YMg14TiMn2Ir6 [P321, no. 150] was studied in ML-r2SCAN, where its formation energy equals -0.37 eV/atom.
Within ML-r2SCAN, Ac5GeTe4 [I4/m, no. 87] is found to have a formation energy of -1.68 eV/atom.
Within ML-r2SCAN, ZrPdPtZn [I-4m2, no. 119] is found to have a formation energy of -0.83 eV/atom.
Within ML-HSE06, Ni2O(SeO4) [C2/m, no. 12] is found to have a formation energy of -0.93 eV/atom.
Within ML-r2SCAN+rVV10, Ba(O2)2 [P4_2/mnm, no. 136] is found to have a formation energy of -1.19 eV/atom.
Within ML-r2SCAN, Ba5Bi8Mn4O21 [I4/m, no. 87] is found to have a formation energy of -1.91 eV/atom.
FePbO2 [P2_1/c, no. 14] was studied in ML-r2SCAN+rVV10, where its formation energy equals -1.31 eV/atom.
TiNb5Cr6 [Immm, no. 71] was studied in ML-r2SCAN, where its formation energy equals 0.14 eV/atom.